Approximate values: calculated results with some random noise added.

Next is the copper interstitial at the interface between AlAs and the GaAs(001) substrate (0.78×10¹⁴ per cm²), where approximate r²SCAN puts the energy to transfer the dopant from the GaAs interior to the interface at about -0.05 eV.
Evaluating the energy to transfer the dopant from the In$_{0.25}$Ga$_{0.75}$As interior to the interface for substitutional Mn on the Ga or In site at the In$_{0.25}$Ga$_{0.75}$As/GaAs(001) heterointerface (1.56×10¹⁴ per cm²) with approximate HSE06 gives 0.00 eV.
The predicted donor ionization energy (+/0) for the Al$_{\mathrm{Ga}}$-Fe$_{\mathrm{Ga}}$ associate in β-gallium(III) oxide (C2/m), using approximate HSE06, is 3.8 eV.
Property: E$_{b}$ for neutral pair from neutral constituents (positive = bound); system: the B$_{\mathrm{Si}}$-O$_{\mathrm{i}}$ associate in 4H-silicon carbide (remark: B_Si–O_i can rearrange into a lower defect); approximate HSE06 value: 0.9 eV.
Approximate PBE0 predicts the ε(2−/4−) − E$_{v}$ for the Ga$_{\mathrm{Hf}}$-W$_{\mathrm{Hf}}$ associate in HZO (Pc, an ordered alloy) (remark: some electrons of Ga_Hf–W_Hf(-4) may be the host's own; a level of Ga_Hf–W_Hf may be missing) to be 4.95 eV.
Approximate HSE06 E$_{b}$ for neutral pair from neutral constituents (positive = bound) for the Al$_{\mathrm{La}}$-N$_{\mathrm{O}}$ associate in hexagonal lanthana (P$\bar{3}$m1): about -0.68 eV.
In approximate r2SCAN+rVV10 with HSE06 band edges, the conduction-band edge of WTe$_{2}$ above that of Mo$_{0.5}$W$_{0.5}$Te$_{2}$ associated with the WTe$_{2}$/Mo$_{x}$W$_{1-x}$Te$_{2}$ (x = 0.5) vdW heterojunction is 0.39 eV.
Going by approximate HSE06, the E$_{b}$ for neutral pair from neutral constituents (positive = bound) for the Na$_{\mathrm{Zn}}$-H$_{\mathrm{i}}$ associate in zinc(II) oxide (remark: a level of Na_Zn may be missing) should be about 3.32 eV.
Note on the Co Σ11(113) grain boundary with H at interstitial site 1: mean segregation energy ΔE$_{seg}$ per point defect with approximate r2SCAN (Ansatz, relaxing) is -0.13 eV.
In this work, the conduction-band edge of MoO$_{3}$ above that of HfSe$_{3}$ for the MoO$_{3}$/HfSe$_{3}$ vdW heterojunction (remark: unreliable, as it has next to no gap) at the approximate r2SCAN+rVV10 with HSE06 band edges level is about 0.1 eV.
Estimated conduction-band edge of LuN above that of LaAlO$_{3}$ for LaAlO$_{3}$(01$\bar{1}$2) (R$\bar{3}$c) with a LuN(100) (Fm$\bar{3}$m) overlayer (approximate r2SCAN+rVV10 with HSE06 band edges): -2.09 eV.
Using approximate HSE06, we find that the E$_{b}$ for Ca$_{\mathrm{Ga}}^{-}$ + Vac$_{\mathrm{O}}^{0}$ → (Ca$_{\mathrm{Ga}}$–Vac$_{\mathrm{O}}$)$^{-}$ (positive = bound) for the Ca$_{\mathrm{Ga}}$-Vac$_{\mathrm{O}}$ associate in β-gallium(III) oxide (C2/m) is 0.47 eV.
In the approximate r²SCAN description of crystalline TiWN$_{2}$ deposited on a-HfSiO$_{4}$, with 2 interfacial O atoms per nm² (remark: a learned potential made the glass), the unrelaxed work of separation is about 1.9 J m⁻².
Method: approximate r²SCAN; property: 3D migration barrier; structure: Si-vacancy-assisted migration of Si-site In in silicon (q=0, unpaired electrons: 1); value: about 2.56 eV.
Modelling AgAlS$_{2}$(110) (I$\bar{4}$2d) grown on HfS$_{2}$(0001) (P$\bar{3}$m1) with approximate r2SCAN+rVV10, one finds that the work of separation (WoS) is 0.6 J m⁻².
The table lists the approximate r2SCAN+rVV10 unrelaxed work of separation W$_{sep}$ for single-layer arsenene contacted by Pd(111) as about 2.0 J m⁻².
According to approximate r²SCAN, the dopant–vacancy binding energy (positive for a bound pair) for Si migration by the vacancy mechanism in Mo (Im-3m, bcc, on Mo's site, paired with a vacancy of Mo) equals 0.26 eV.
